## Li4SrAs2 in R-3m, (0001) surface
ML-DFT-r2SCAN results
E_ads(H) from r2SCAN: 1.0 eV

## titanium tantalum boride (TiTa₅B₁₂) in P6/mmm, #191, (101̄0) facet
ML-RPBE results
RPBE ΔE_ads(*C): 1.7 eV

## Tm2Ga2RhAu in C2/m, (40-1) surface
ML-RPBE results
RPBE ΔE_ads(*C): 2.4 eV

## cesium copper sulfide (CsCuS₃) in C2/c, #15, (010) facet
an ML model of the study of adsorption in HSE06 (starting from r2SCAN+rVV10's structures) results
energy of adsorption of CO from the Heyd–Scuseria–Ernzerhof (HSE06) functional: -0.1 eV

## Al4BaAs3 in P-43m, (110) surface
ML-RPBE results
RPBE ΔE_ads(*H): -0.4 eV

## scandium cobalt nitride (Sc₃Co₃N) in Fd3̄m, #227, (111) facet
ML-RPBE results
adsorption energy of OH calculated with the RPBE functional: -2.0 eV

## Zr4GeC2 in Cmcm, (130) surface
ML-RPBE results
RPBE ΔE_ads(*H): -1.3 eV

## Sc3In in Pm-3m, (110) surface
ML-DFT-r2SCAN results
E_ads(S) from r2SCAN: -3.9 eV

## tungsten sulfide (W₃S₄) in R3̄, #148, (101̄1) facet
ML-DFT-r2SCAN results
H₂O adsorption energy using the regularized-restored SCAN (r²SCAN) functional: -1.1 eV

## W5Ir3 in P4/mmm, (110) surface
ML-RPBE results
RPBE ΔE_ads(*H): -0.6 eV

## lithium manganese titanium oxide (Li₄Mn₃Ti₅O₁₆) in P2₁, #4, (203̄) facet
ML-RPBE results
RPBE ΔE_ads(*N): 1.5 eV

## CaZr2C3 in Immm, (010) surface
ML-DFT-r2SCAN results
E_ads(F) from r2SCAN: -2.5 eV